Estimates, from a fitted model

For each compound: ML-estimated modulus of elasticity [GPa]; ML-estimated bulk modulus K [GPa]; ML-estimated Debye temperature θ_D [K]; ML-estimated thermal conductivity [W/(m K)]; ML-estimated volume per atom [Å³]
RbLu2AlAs2O10: 120, 91, 387, 1.9, 14.06
CrCoCu: 208, 164, 441, 27, 11.72
Mo5GeB2: 361, 272, 484, 22, 12.71
Ti0.83Hf0.17N: 449, 294, 716, 44, 9.99
Na5Si2SO: 38.9, 28.2, 331, 1.3, 22.0
RuO: 211, 251, 446, 37, 10.70
Ga0.95Al0.05: 80, 61, 289, 45, 18.95
RbFe(GeO3)2: 90, 74, 390, 3.2, 14.45
Dy3Nb0.1Ta0.9O7 (Fm-3m, #225): 210, 150, 422, 1.1, 13.28
Fm-3m HfZrTaNbNi4: 155, 164, 259, 14, 15.20
TiTe12: 39.6, 25.7, 157, 0.79, 32.3
Sc0.82Ti0.18C: 281, 174, 742, 19, 12.01
TiPW: 331, 229, 451, 13, 14.27
Ag2S0.9Se0.1: 28.1, 60, 146, 0.27, 19.35
CdMnO3: 167, 192, 433, 3.3, 10.87